Estimated by a model fitted to DFT

{"compound": "CoGe2(111) with a Pd(111) overlayer", "method": "estimated r2SCAN+rVV10", "work of separation W_sep [J/m²]": 3.29}
{"compound": "ScSi(001) with a Nb3Si(110) overlayer", "method": "estimated r2SCAN+rVV10", "work of separation W_sep [J/m²]": 3.57}
{"compound": "Cmcm CaPtO3(110) on I-42m Cu2ZnGeS4(110)", "method": "estimated r2SCAN+rVV10", "work of separation W_sep [J/m²]": 1.23}
{"compound": "P-4m2 InGaAs2(100) [zincblende (110)] on Fd-3m ZnCr2O4(110)", "method": "estimated r2SCAN+rVV10", "work of separation W_sep [J/m²]": 1.36}
{"compound": "P6/mmm SrPd5(0001) on P-3m1 HfTe2(0001)", "method": "estimated r2SCAN+rVV10", "work of separation W_sep [J/m²]": 1.38}
{"compound": "B-ended MoB2(0001) covered by Pd(111)", "method": "estimated r2SCAN+rVV10", "remark": "this method has passed no lab check, and failed one on pairs that react", "work of separation W_sep [J/m²]": 3.94}
{"compound": "cubic C(100) with a Li(100) overlayer", "method": "estimated r2SCAN+rVV10", "remark": "this method failed a lab check: work of separation", "work of separation W_sep [J/m²]": 3.42}
{"compound": "CdZnTe2(100) [zincblende (110)] with a ZrAl3(101) overlayer", "method": "estimated r2SCAN+rVV10", "remark": "this method failed a lab check: work of separation", "work of separation W_sep [J/m²]": 1.11}
{"compound": "AlB2(10-12) with a Ta2Se(001) overlayer", "method": "estimated r2SCAN+rVV10", "work of separation W_sep [J/m²]": 0.54}
{"compound": "Pnnm PtGe2(110) on Fm-3m HoS(100)", "method": "estimated r2SCAN+rVV10", "work of separation W_sep [J/m²]": 1.44}
{"compound": "Imma Ca3GeO(110) on Fm-3m CaF2(111)", "method": "estimated r2SCAN+rVV10", "work of separation W_sep [J/m²]": 0.9}
{"compound": "PrCuS2(001) with a TiSi(001) overlayer", "method": "estimated r2SCAN+rVV10", "remark": "this method failed a lab check: work of separation", "work of separation W_sep [J/m²]": 1.56}